Machine-learning estimates, not calculations

Calculations on F on the As sublattice directly beside Ge on the Ga sublattice in zinc-blende GaAs with ML-HSE06 yield a binding energy (positive if they attract) (Fermi level at the conduction band's bottom) of 1.36 eV.
Calculations on an Al atom occupying a Ga site next to Mg on the In site in In0.5Ga0.5As, with In and Ga in alternate (001) planes (the real alloy is mostly random) with estimated HSE06 yield a binding energy with pair and constituents neutral of -0.05 eV.
With ML-estimated HSE06, we obtain for the 1NN complex of Pd substituting for Si with the Si vacancy in Si-I a binding energy (positive if they attract) (Fermi level at the valence band's top) of 1.71 eV.
With ML-estimated HSE06, we obtain for substitutional Mg on the Ge site as a nearest neighbour of a single C atom replacing O in α-quartz GeO2 in P3121 a binding energy (positive if they attract) (between neutral defects) of 3.69 eV.
Calculations on Hf on Ga's site next to Si on Ga's site in β-Ga2O3 with surrogate HSE06 yield a binding energy (positive if they attract) (between neutral defects) of -0.28 eV.
With estimated HSE06, we obtain for Al on Hf's site next to Cu on Hf's site in monoclinic HfO2 a binding energy of the neutral pair of 1.29 eV.
With ML-estimated HSE06, we obtain for an O atom occupying a N site next to a Cu interstitial in wurtzite GaN in P63mc a binding energy (positive if they attract) (O_N(+1) + Cu_i(-1) → O_N–Cu_i(0)) of 1.09 eV.
With estimated HSE06, we obtain for Li substituting for B and one C atom in place of a host B atom side by side in bulk hexagonal BN a binding energy in the neutral charge state of 3.91 eV.
With estimated HSE06, we obtain for Ti substituting for Ga as a nearest neighbour of substitutional Zn on the Ga site in InGaZnO4 in P2/m (an ordered alloy) a binding energy with the Fermi level at the conduction band's bottom of 0.5 eV.
Calculations on Fe replacing an Al atom paired with an extra, interstitial K atom in alpha-Al2O3 in R-3c with surrogate HSE06 yield a Fermi-level-dependent binding energy at mid-gap of 0.65 eV.
Calculations on the nearest-neighbour pair of the Be interstitial and the Sb-on-Ge substitution in zinc-blende SiGe in F-43m (an ordered alloy) with surrogate HSE06 yield a complex binding energy with E_F at the conduction band's bottom of 0.25 eV.
With surrogate HSE06, we obtain for the 1NN complex of N at a site normally held by Sb with an interstitial C atom in zinc-blende GaSb a reaction energy gain for N_Sb(0) + C_i(-2) → N_Sb–C_i(-2) of 1.19 eV.
With ML-predicted HSE06, we obtain for an interstitial Cu atom with B occupying one Zr site as its nearest neighbour in HfZrO4 in Pc (an ordered alloy) a neutral-state association energy of 5.24 eV.
With estimated HSE06, we obtain for a nearest-neighbor pair of an extra, interstitial Li atom and N at an O site in c-In2O3 a fixed-charge binding energy (q = 0) of 0.51 eV.
Calculations on Zn at a site normally held by C paired with substitutional C on the Si site at nearest-neighbour distance in 4H-SiC with surrogate HSE06 yield a neutral complex dissociation energy of 2.11 eV.
With ML-HSE06, we obtain for the nearest-neighbour configuration of Ag substituting for Ge and substitutional Be on the Ge site in α-Ge a neutral-state association energy of 0.77 eV.
Calculations on P on Zr's site next to interstitial Fe in monoclinic ZrO2 with ML-HSE06 yield an energy gain upon P_Zr(-1) + Fe_i(0) → P_Zr–Fe_i(-1) of 1.36 eV.
Calculations on a nearest-neighbor pair of a Na atom at an interstitial site and interstitial N in α-quartz SiO2 with ML-HSE06 yield a neutral-state association energy of 5.21 eV.
With ML-HSE06, we obtain for a chlorine interstitial beside a silver atom occupying a zinc site in wurtzite ZnO a binding energy (attraction positive) for Ag_Zn(0) + Cl_i(+1) → Ag_Zn–Cl_i(+1) of 0.49 eV.
With surrogate HSE06, we obtain for Fe substituting for Al directly beside one Li atom in place of a host Al atom in wurtzite AlN a binding energy with pair and constituents neutral of 0.4 eV.
With ML-HSE06, we obtain for a complex of As substituting for O and P replacing a Be atom in wurtzite BeO a reaction energy gain for As_O(0) + P_Be(+2) → As_O–P_Be(+2) of 4.05 eV.
With surrogate HSE06, we obtain for a single Al atom replacing Mg directly beside interstitial O in MgO in Fm-3m a pair binding energy at total charge +2 of -0.33 eV.
Calculations on Ti on Al's site next to W on La's site in rhombohedral LaAlO3 in R-3c with estimated HSE06 yield a charge-neutral pair binding energy of 0.44 eV.
With ML-estimated HSE06, we obtain for the V_Si defect directly beside one Se atom in place of a host O atom in hafnon, HfSiO4 a binding energy (positive if they attract) (Se_O(+3) + v_Si(0) → Se_O–v_Si(+3)) of 7.72 eV.
Calculations on the nearest-neighbour pair of the Si monovacancy and the W-on-Zr substitution in ZrSiO4 in I41/amd with ML-estimated HSE06 yield a complex binding energy with E_F at the valence band's top of 0.21 eV.
Calculations on the first-neighbour pair formed by a single Si atom replacing Zn and the B_Zn substitutional defect in zinc-blende ZnS with surrogate HSE06 yield a pair binding energy (B_Zn(-1) + Si_Zn(0) → B_Zn–Si_Zn(-1)) of 0.47 eV.
Calculations on the V_La-Ni_i pair in hexagonal La2O3 with surrogate HSE06 yield a binding energy for E_F pinned at the conduction band's bottom of 0.66 eV.
With ML-HSE06, we obtain for a missing scandium atom beside oxygen in place of one scandium atom in cubic Sc2O3 in Ia-3 a binding energy, neutral complex from neutral partners of 2.42 eV.
With estimated HSE06, we obtain for a complex of the Mn_i defect and one F atom in place of a host C atom at nearest-neighbour separation in cubic diamond (C) a binding energy (positive if they attract) (Fermi level at the conduction band's bottom) of 5.91 eV.
With ML-HSE06, we obtain for the first-neighbour pair formed by La on the Mo sublattice and one Ge atom in place of a host Mo atom in bulk 2H-MoS2 a binding energy (positive if they attract) (Ge_Mo(0) + La_Mo(0) → Ge_Mo–La_Mo(0)) of 0.84 eV.